Values estimated by a neural network for real and hypothetical materials (not calculations)

Task: estimate the ML-r2SCAN+rVV10 result for bilayer SbAlO4 (remark: this method failed a lab check).
Answer: ideal work of separation 0.432 J/m2

Task: estimate the ML-r2SCAN+rVV10 with HSE06 band edges result for the interface between V(110) and BaSO4(100) (baryte structure).
Answer: Schottky barrier Φ_n 2.54 eV

Q: What does ML-r2SCAN meta-GGA give for the (110) Sr8NbGa4Rh7 surface [P4mm]?
A: The surface energy is 0.69 J/m2.

Task: estimate the ML-r2SCAN with hybrid band edges result for an InP channel with an a-Sr0.6Zr0.4O1.4 dielectric (remark: a learned potential made the glass; this method failed a lab check).
Answer: conduction-band offset ΔE_c (Sr0.6Zr0.4O1.4 relative to InP) 2.32 eV